compound, symmetry, case, method, remark, (+/0) thermodynamic transition level above the valence band edge [eV]
tetragonal Ba4Hf3O10 (barium hafnium oxide), "I4/mmm, #139", praseodymium on the barium site (Pr_Ba), ML-DD-RSH-CAM, further charges may be stable; 4f levels left out, 6.13
Li2ZnSnS4, P21/m, Sn vacancy, ML-r2SCAN with HSE06 band edges, further charges may be stable, 1.41
Ag2ZnGeTe2Se2, C2, P on Ge's site, ML-r2SCAN+rVV10 with HSE06 band edges, further charges may be stable, 0.68
triclinic SrSb2F12, "P-1, #2", tellurium on the antimony site (Te_Sb), ML-HSE06, further charges may be stable, 4.49
tetragonal MgBeS2 (magnesium beryllium sulfide), "I-42d, #122", vanadium on the magnesium site, ML-r2SCAN with HSE06 band edges, further charges may be stable, 2.08
orthorhombic MgCdS2 (magnesium cadmium sulfide), "P212121, #19", lithium on the magnesium site (Li_Mg), ML-HSE06, further charges may be stable, 0.45
monoclinic SrPbCdO2Cl2, "Cm, #8", oxygen vacancy defect (Vac_O), ML-HSE06, further charges may be stable, 2.12
monoclinic NaSi (sodium silicide), "C2/c, #15", aluminum on the silicon site (Al_Si), ML-r2SCAN with HSE06 band edges, further charges may be stable, 0.24
In3AlN4, Cm, O on N's site, ML-HSE06, further charges may be stable, 1.38
cubic Ag3VTe4 (silver vanadium telluride), "P-43m, #215", technetium on the vanadium site (Tc_V), ML-r2SCAN+rVV10 with HSE06 band edges, further charges may be stable, 0.31
tetragonal CaAl2Te4 (calcium aluminum telluride), "P4/nbm, #125", titanium on the aluminum site (Ti_Al), ML-r2SCAN+rVV10 with HSE06 band edges, further charges may be stable, 0.77
NaPb2AcS4, Pbcm, Al on S's site, ML-HSE06, further charges may be stable, 1.16
monoclinic LaSmTa2O8 (lanthanum samarium tantalum oxide), "P21, #4", lithium on the samarium site (Li_Sm), ML-DD-RSH-CAM, further charges may be stable; 4f levels left out, 1.78
rhombohedral CdInPSe, "R3m, #160", tin on the indium site (Sn_In), ML-r2SCAN+rVV10 with HSE06 band edges, further charges may be stable, 1.34
orthorhombic InGaN2 (indium gallium nitride), "Pmc21, #26", magnesium on the indium site (Mg_In), ML-r2SCAN with HSE06 band edges, further charges may be stable, 0.01
orthorhombic InIrS (indium iridium sulfide), "Pmn21, #31", sulfur vacancy defect (Vac_S), ML-HSE06, further charges may be stable, 0.34
hexagonal WS2 (tungsten sulfide), "P63/mmc, #194", rhenium on the tungsten site (Re_W), ML-r2SCAN+rVV10 with HSE06 band edges, further charges may be stable, 1.12
monoclinic Y2Si2O7, "C2/m, #12", vanadium on the yttrium site, ML-HSE06, further charges may be stable, 2.04
monoclinic Ca2V2O7 (calcium vanadium oxide), "C2/m, #12", nickel on the vanadium site (Ni_V), ML-r2SCAN with HSE06 band edges, further charges may be stable, 1.42
SmIO5, C2/c, P on I's site, ML-DD-RSH-CAM, further charges may be stable; 4f levels left out, 1.82
rhombohedral Ba2NAt, "R-3m, #166", thulium on the astatine site (Tm_At), ML-r2SCAN with HSE06 band edges, further charges may be stable; 4f levels left out, 1.29
YInO3, P63cm, Ir on In's site, ML-r2SCAN with HSE06 band edges, further charges may be stable, 1.96
rhombohedral CsTlO2 (cesium thallium oxide), "R-3m, #166", native cesium interstitial (Cs_i), ML-r2SCAN with HSE06 band edges, further charges may be stable, 2.00
C4H7ClN2Na2O4Se, Imma, N vacancy, ML-r2SCAN+rVV10 with HSE06 band edges, further charges may be stable, 1.07